Properties predicted by machine learning:

MgB9N (space group R-3m, no. 166), V_Mg migration, ion charge: 2, path: the easiest by ML-HSE06 on a learned potential's paths => activation barrier for hopping 1.1 eV
titanium monoaluminide (space group P4/mmm, no. 123), Al interstitial migration, path: the easiest by ML-r2SCAN on a learned potential's paths => activation barrier for hopping 0.2 eV